Machine-learning estimates, not calculations

cubic Sc2O3 in Ia-3, nearest-neighbor pair of Ba at a Sc site and substitutional Ag on the Sc sublattice / ML-estimated HSE06 / binding energy for E_F pinned at mid-gap -0.16 eV
wurtzite AlN, substitutional Zn on the Al sublattice paired with a N interstitial / ML-HSE06 / energy released by the reaction Zn_Al(-1) + N_i(+1) → Zn_Al–N_i(0) 1.08 eV
hexagonal La2O3 in P-3m1, one H atom in an interstitial position and Sn substituting for La on neighbouring sites / ML-estimated HSE06 / binding energy (positive if they attract) (Sn_La(-3) + H_i(-1) → Sn_La–H_i(-4)) 0.12 eV
β-Ga2O3, complex of a Si_Ga substitution and a Li interstitial / surrogate HSE06 / binding energy (positive if they attract) (between neutral defects) -0.36 eV
c-BN, Y at a B site beside a Sc atom occupying a B site / ML-estimated HSE06 / binding energy at E_F = mid-gap 0.1 eV
wurtzite GaN, Ge on Ga's site next to K on Ga's site / surrogate HSE06 / binding energy for all-neutral constituents 2.88 eV
α-quartz GeO2 in P3121, one Mg atom in place of a host Ge atom with Ni on the Ge sublattice as its nearest neighbour / ML-HSE06 / pair binding energy for a Fermi level at the conduction band's bottom -2.09 eV
HfZrO4 in Pc, first-neighbour pair formed by N at a site normally held by O and a vacancy left by a missing Zr atom, an ordered alloy / ML-estimated HSE06 / binding energy of the pair in charge state -3 1.53 eV
bixbyite In2O3, interstitial F atom and one K atom in an interstitial position side by side / estimated HSE06 / binding energy (Fermi level at the host's own trapped hole's level) 0.14 eV
α-Al2O3, P_O substitutional defect directly beside Fe at an interstitial site / surrogate HSE06 / pair binding energy (P_O(+1) + Fe_i(+2) → P_O–Fe_i(+3)) 0.85 eV
diamond-cubic Ge in Fd-3m, Li_i defect in the first coordination shell of an extra Li atom between lattice sites / ML-predicted HSE06 / binding energy at E_F = the conduction band's bottom 0 eV
B3 AlAs, carbon atom occupying an arsenic site next to a Sc_Al substitution / ML-HSE06 / stabilization energy of the pair in C_As(-1) + Sc_Al(0) → C_As–Sc_Al(-1) 0.18 eV